# Machine-learning estimates for known or invented materials

According to ML-r²SCAN, a (0001)-oriented surface of SmLiS<sub>2</sub> in R-3m, #166 (remark: 4f levels left out) has an ionization potential (IP) of 5.1 eV.